Learned estimates of DFT results for possibly hypothetical materials (not first-principles results):

With ML-r2SCAN, we obtain for Ca$_2$LaPd$_4$Cu$_2$ (P$\bar{1}$) a ΔH$_f$ of -0.58 eV per atom.
Calculations on C$_8$H$_{20}$AlN$_3$ (P$\bar{1}$) with ML-r²SCAN+rVV10 yield a ΔH$_f$ of -0.16 eV per atom.
Calculations on CaBe2Sb2 (P-3m1) with ML-LAK yield a ΔH$_f$ of -0.41 eV per atom.
Calculations on Sn2Se3 (P21/c) with ML-r²SCAN+rVV10 yield a ΔH$_f$ of -0.39 eV per atom.
With ML-r2SCAN, we obtain for Sc$_{16}$NiGe$_9$Pt$_9$ (P1) a ΔH$_f$ of -1.13 eV per atom.
With ML-r²SCAN+rVV10, we obtain for Cs4Ca9Ag2Bi2Te9 (Pnma) a ΔH$_f$ of -1.45 eV per atom.
With ML-r2SCAN, we obtain for Ca$_4$PdAu (P4/mmm) a ΔH$_f$ of -0.54 eV per atom.
With ML-SCAN, we obtain for KTaN2 (I-42d) a ΔH$_f$ of -1.09 eV per atom.